{"formula": "trigonal PdRa6Te3", "sg": "P-3m1", "case": "(01-13)-oriented surface", "xc": "ML-r2SCAN+rVV10", "surface energy [J/m2]": 0.36}
{"formula": "monoclinic Y2Ba10Se9S3", "sg": "C2/m", "xc": "ML-r2SCAN+rVV10", "estimated band gap Eg [eV]": 0.00}